Machine-learning estimates (not first-principles results):

ML-r2SCAN+rVV10 with HSE06 band edges run on monolayer MoSSe (Se side down) on Ta2Se (remark: this method failed a lab check) finished: electron barrier = 0.41 eV
ML-r2SCAN+rVV10 run on P24H38Si2 in P-1 finished: formation energy = -0.08 eV per atom
ML-r2SCAN+rVV10 run on Zn2VNa24As6F12 in P-1 finished: mean electron effective mass = 0.37 electron masses
ML-HSE06 with spin–orbit coupling run on GaAs0.5P0.5/AlAs0.875P0.125 interface on a (001) GaAs substrate (remark: this method failed a lab check) finished: hole barrier from the first layer into the second = 0.49 eV
ML-r2SCAN run on Ta2PbO6 in R-3m finished: shear modulus = 68 GPa
ML-r2SCAN+rVV10 run on ZrYGe2 in Pbcm finished: bulk modulus = 108 GPa
ML-r2SCAN run on AlU8Si2 (01-11) in P-3m1 finished: work function = 3.42 eV
ML-HSE06 run on TaPdTe3O12 in P-1 finished: formation energy = -1.17 eV per atom
ML-r2SCAN run on amorphous Al78W11Ga6Ge5 oxide (remark: a learned potential made the glass) finished: static dielectric constant = 9.1
ML-r2SCAN+rVV10 run on amorphous Ta71Mo25W4 oxide (remark: a learned potential made the glass) finished: Young's modulus = 74 GPa
ML-r2SCAN run on Mg0.45Si0.44Zr0.11Ox glass (remark: a learned potential made the glass) finished: static dielectric constant = 8.5
ML-r2SCAN+rVV10 run on Mg2HgSe3 (13-3) in Cc, from the bulk band edges finished: ionization potential = 6.29 eV
ML-r2SCAN with HSE06's shift run on Zr0.56Bi0.44Ox glass (remark: a learned potential made the glass; this method failed a lab check) finished: estimated Tauc gap = 3.67 eV
ML-r2SCAN run on a-SiO2/a-HfO2 (oxide layer: 75% B + 25% Be) (remark: a learned potential made the glass; this method failed a lab check; the HfO2 is largely crystalline) finished: threshold shift = -0.054 V
ML-r2SCAN+rVV10 run on HfY3Tl3S8 in R-3m finished: bulk modulus = 46.3 GPa
ML-r2SCAN+rVV10 run on bilayer NiS (remark: this method failed a lab check) finished: work of separation = 0.454 J/m²
ML-r2SCAN run on amorphous Fe62Cu38 oxide (remark: a learned potential made the glass) finished: static dielectric constant = 15.2
an ML model of a dielectric-dependent hybrid with spin–orbit coupling run on SrSnO3/LaScO3 interface on a (001) SrTiO3 substrate (remark: this method failed a lab check) finished: electron barrier from the first layer into the second = 2.37 eV
ML-r2SCAN and r2SCAN+rVV10 run on BiTiZr2SrBa2N5 in P21 finished: static dielectric constant = 19.6
ML-r2SCAN run on ZnY2Ge9 in R-3m finished: estimated band gap = 0.00 eV
ML-r2SCAN run on Ca5O4 in I4/m finished: bulk modulus = 87 GPa
ML-HSE06 run on Ca2Al2Hf2O9 in Pbcn, Nb on Hf's site (remark: further charges may be stable) finished: transition level above valence band (0/-1) = 5.13 eV
ML-r2SCAN run on Hf–N glass (37 at.% Hf and 63 at.% N) (remark: a learned potential made the glass) finished: density = 10.04 g/cm³
ML-r2SCAN with HSE06 band edges run on TiMg3BaN4 in Cm, Zn_Ba (remark: further charges may be stable) finished: transition level above valence band (0/-1) = 2.80 eV
ML-r2SCAN+rVV10 run on Au2La3As4 in C2/m finished: plasma frequency = 2.43 eV
ML-r2SCAN+U run on SrMgPdF6 in P-31c, at 300 K finished: isotopically pure lattice thermal conductivity = 3.4 W/(m K)
ML-r2SCAN with HSE06 band edges run on TiPt8/O-terminated diamond(001) metal-semiconductor junction (remark: this method failed a lab check) finished: electron barrier = 3.10 eV
ML-HSE06 run on Hg2TeCl3 in P21/c finished: estimated band gap = 3.20 eV
ML-r2SCAN+rVV10 run on KWO3 in Pm-3m finished: shear modulus = 136 GPa
ML-HSE06 run on CaMg7Zn32Te40 in P3m1 finished: electronic permittivity = 6.80
ML-r2SCAN run on Co3Ti2Ca in P4/mmm finished: plasma frequency = 3.39 eV
ML-HSE06 run on HfBa3F10 in Cmcm, Nb_Hf (remark: further charges may be stable) finished: transition level above valence band (+1/0) = 4.82 eV